Surrogate-model predictions for known or invented materials (not calculations).

film of copper (001) on barium tungstate (001) by ML-r²SCAN+rVV10 with HSE06 band edges -> n-type Schottky barrier height 1.86 eV
H14C7N5ClO5 in P-1 by ML-r2SCAN meta-GGA -> hole eff. mass 9.5 m_0
S<sub>2</sub>O<sub>2</sub>(TeO<sub>3</sub>) in Aem2, (100) slab by ML-RPBE -> RPBE-calculated adsorption energy E<sub>ads</sub> for CH<sub>3</sub> 1.32 eV
Ag<sub>2</sub>Mg(VO<sub>3</sub>)<sub>4</sub> in P-1, Ag_Mg + Mg_Ag antisite pair, charge: 0 by ML-r2SCAN meta-GGA -> ΔE for site exchange of a nearby atom pair 0.63 eV
β-Al1.25Ga0.75O3/β-Al0.5In0.5GaO3 on β-Al0.25In0.25Ga1.5O3(001) by an ML model of a dielectric-dependent hybrid with spin–orbit coupling (remark: this method failed a lab check) -> band offset CBM(second layer) − CBM(first layer) -1.02 eV
La<sub>2</sub>Zn<sub>7</sub>Al in P-4m2 by ML-r2SCAN meta-GGA -> heat of formation -0.40 eV/atom
YZnPO in R-3m, Li on Zn's site, in the growth that favours it most by ML-r²SCAN with HSE06 band edges (remark: further charges may be stable) -> defect formation energy at mid-gap -0.50 eV
Na<sub>2</sub>YNpO<sub>6</sub> in P2<sub>1</sub>/c, absolute temperature 300 K by ML-r2SCAN meta-GGA -> lattice contribution to thermal conductivity in the isotopically pure limit 2.38 W m⁻¹ K⁻¹